Surrogate-model predictions

Calculations on the (F$_{\mathrm{C}}$–Cl$_{\mathrm{C}}$) defect complex in 4H-SiC with ML-predicted hybrid DFT (HSE06) yield a complex binding energy (Fermi energy at the conduction band edge, isolated defects minus complex) of 1.69 eV.

With ML-hybrid DFT (HSE06), we obtain for the (Y$_{\mathrm{Ga}}$–P$_{\mathrm{N}}$) defect complex in gallium nitride GaN a complex binding energy (neutral defects, isolated defects minus complex) of -0.44 eV.